Lab notebook, p. 12: ThSrTe4, ML-estimated enthalpy of formation = -1.42 eV atom⁻¹